Compound	Method	Remark	Electron barrier from the first layer into the second [eV]
SrTiO₃/La₀.₅Bi₀.₅Al₀.₂₅Sc₀.₇₅O₃ heterostructure, (001) orientation, at the in-plane lattice constant of NdScO₃	an ML model of a dielectric-dependent hybrid+SOC	this method failed a lab check	0.8